Estimated by a model fitted to DFT

P-6m2 MoC(10-11) on P31c Si3N4(10-10) by surrogate r2SCAN+rVV10 (remark: this method failed a lab check: work of separation) -> work of separation per unit area 2.72 J/m2